According to ML-r2SCAN+rVV10, glassy Ga0.53Sn0.47O1.73 (remark: a learned potential made the glass) has a material density of 6.03 g/cm3. At the ML-r2SCAN+rVV10 level, glassy Si0.59Ge0.41O2 (remark: a learned potential made the glass) shows a material density of 2.80 g/cm3.